A fitted model's guesses for possibly hypothetical materials.

We ran ML-HSE06+SOC on GaSb0.3125As0.6875/In0.6875Al0.0625Ga0.25As0.375P0.625, pseudomorphic on InP(001) (remark: this method failed a lab check) and found that its VBO (GaAs0.6875Sb0.3125 relative to In0.6875Al0.0625Ga0.25As0.375P0.625) is 0.57 eV.
When the Ca (111)/Pd2Si (0001) interface is calculated with ML-r2SCAN+rVV10 (remark: this method failed a lab check), the work of separation is 2.47 J/m².
When ScPdAgGa (F-43m) is calculated with ML-r²SCAN, the shear modulus G is 23.2 GPa.
When the LiTaO3(010) surface (No. 56) is calculated with an ML model of the study of adsorption in HSE06+D4 (starting from r2SCAN's structures), the HSE06-D4 adsorption energy of CO is -0.45 eV.